Learned estimates of DFT results for materials that may not exist (not first-principles results).

cubic RuSe2 (100)/tetragonal CdSiAs2 (110) junction by ML-r2SCAN+rVV10 (remark: this method failed a lab check) -> work of separation per unit area 1.18 J m-2
tetragonal AlInAs2 (112) [zincblende (110)]/rhombohedral NaBiO3 (0001) junction by ML-r2SCAN+rVV10 (remark: this method failed a lab check) -> work of separation per unit area 0.88 J m-2
delafossite PtCoO2 (01-12)/tetragonal BaTe3 (100) junction by ML-r2SCAN+rVV10 (remark: this method failed a lab check) -> work of separation per unit area 0.93 J m-2
orthorhombic ZrSi (001)/tetragonal AgGaSe2 (110) junction by ML-r2SCAN+rVV10 (remark: this method failed a lab check) -> work of separation per unit area 1.40 J m-2
orthorhombic MoO3 (100)/cubic MgAl2O4 (111) junction by ML-r2SCAN+rVV10 (remark: this method failed a lab check) -> work of separation per unit area 1.20 J m-2
cubic YMg (100)/tetragonal NbRu (101) junction by ML-r2SCAN+rVV10 (remark: this method failed a lab check) -> work of separation per unit area 3.09 J m-2
Pmn21 Ag3PSe4(010) on Pm-3m PrB6(111) by ML-r2SCAN+rVV10 (remark: this method failed a lab check) -> work of separation per unit area 0.72 J m-2
orthorhombic Ca2Ge (001)/Ag2SrSnSe4 (001) [I222] junction by ML-r2SCAN+rVV10 (remark: this method failed a lab check) -> work of separation per unit area 1.34 J m-2